Rough figures, taken from calculations and perturbed at random

With approximate HSE06, we obtain for the C-on-O substitution paired with a single O vacancy at nearest-neighbour distance in HfO2 in Pca21 a binding energy of the pair in charge state 0 of 2.18 eV.
Calculations on germanium on the lanthanum site next to the oxygen vacancy in hexagonal La2O3 with approximate HSE06 yield a binding energy (Fermi level at the conduction band's bottom) of 1.42 eV.
Calculations on a complex of a Ca_Al substitution and a La_Al substitution in α-Al2O3 with approximate HSE06 (remark: the host may rearrange around Ca_Al–La_Al(+1)) yield a stabilization energy of the pair in Ca_Al(0) + La_Al(+1) → Ca_Al–La_Al(+1) of 0.74 eV.
Calculations on a complex of phosphorus on the selenium site and the tungsten vacancy in bulk 2H-WSe2 with approximate HSE06 (remark: P_Se–v_W can rearrange into a lower defect) yield a binding energy (positive if they attract) (P_Se(-1) + v_W(-1) → P_Se–v_W(-2)) of 0.6 eV.